## NiRh2Zn (R-3m)
ML-DFT (r2SCAN) results
theoretical density: 10.6 g/cm3

## Au$_7$Nb(CO$_3$)$_{16}$ (#2)
ML-DFT (r2SCAN) results
theoretical density: 4.37 g/cm3